Neural-network predictions for materials that may not exist (not calculations).

When the (103) surface of Ti2Pb3O10 [Immm] (from the bulk band edges) is calculated with ML-DFT-HSE06, the ionization potential is 7.91 eV.
We ran ML-DFT-r2SCAN on the (011) surface of GaSbS4 [Imma] (from the bulk band edges) and found that its ionization potential is 6.19 eV.
We ran ML-r2SCAN+rVV10 on the tetragonal AgSr₂GaS₄ (001) surface [I4̄2m] (from the bulk band edges) and found that its ionization potential is 5.73 eV.
We ran ML-r2SCAN+rVV10 on the tetragonal Ga₂PdSe₄ (110) surface [I4/m] (from the bulk band edges) and found that its ionization potential is 5.62 eV.
We ran ML-r2SCAN+U on the (100) surface of BaNi2V2O8 [I41cd] (from the bulk band edges) and found that its ionization potential is 7.12 eV.
We ran ML-DFT-HSE06 on the (001) surface of BaSr2CaSb2O [I4mm] (from the bulk band edges) and found that its ionization potential is 3.32 eV.
We ran ML-DFT-HSE06 on the monoclinic Lu₆Ti₄O₁₇ (111̄) surface [P2/c] (from the bulk band edges) and found that its ionization potential is 7.47 eV.
We ran ML-DFT-r2SCAN on the cubic CeO₂ (111) surface [Fm3̄m] (from the bulk band edges) and found that its ionization potential is 6.70 eV.
When the (1-21) surface of Rb4CuGe2O7 [P-1] (from the bulk band edges) is calculated with ML-DFT-HSE06, the ionization potential is 5.09 eV.
We ran ML-DFT-HSE06 on the rhombohedral Ba₃SeO₆ (112̄0) surface [R3̄] (from the bulk band edges) and found that its ionization potential is 4.93 eV.
We ran ML-DFT-r2SCAN on the rhombohedral Co₂ScSnO₆ (112̄0) surface [R3] (from the bulk band edges) and found that its ionization potential is 6.51 eV.
We ran ML-DFT-r2SCAN on the orthorhombic LaMg₂NbP₄ (230) surface [Pmn2₁] (from the bulk band edges) and found that its ionization potential is 4.75 eV.
We ran ML-DFT-r2SCAN on the monoclinic CsLa(SO₄)₂ (101̄) surface [P2₁/c] (from the bulk band edges) and found that its ionization potential is 7.49 eV.
When the (11-22) surface of Ba2CrRuO6 [P-6m2] (from the bulk band edges) is calculated with ML-r2SCAN+U, the ionization potential is 4.47 eV.
We ran ML-DFT-r2SCAN on the rhombohedral TaReO₆ (0001) surface [R3m] (from the bulk band edges) and found that its ionization potential is 9.14 eV.
When the monoclinic NaGe₂ScO₆ (100) surface [C2/c] (from the bulk band edges) is calculated with ML-r2SCAN+U, the ionization potential is 7.63 eV.